# Output of a DFT surrogate for real and hypothetical materials (not calculations)

La5Ru2Ga (I4/mcm), neutral Ga vacancy, Ga-rich
functional: ML-r2SCAN meta-GGA
formation energy E_f: 1.89 eV

Co3BiO8 (P41, tetragonal), neutral O vacancy defect, O-rich limit
functional: ML-r2SCAN+U
formation energy E_f: 0.56 eV

Ba2NdSbO6 (P21/c), neutral O vacancy, O-rich
functional: ML-HSE06 hybrid DFT
formation energy E_f: 4.59 eV

HgIn4Sn3 (P-43m), neutral In vacancy, In-rich
functional: ML-r2SCAN+rVV10
formation energy E_f: 0.57 eV

ZrTi3N4 (Pm-3m), neutral N vacancy, N-rich
functional: ML-r2SCAN meta-GGA
formation energy E_f: 2.93 eV

Al4Ni3O6F6 (I-43m, cubic), neutral O vacancy defect, O-rich limit
functional: ML-r2SCAN+U
formation energy E_f: 6.11 eV

Fe2B2O5 (P1, triclinic), neutral O vacancy defect, O-rich limit
functional: ML-r2SCAN meta-GGA
formation energy E_f: 5.25 eV

MnK6Te4 (P63mc, hexagonal), neutral Mn vacancy defect, Mn-rich limit
functional: ML-r2SCAN+rVV10
formation energy E_f: 2.36 eV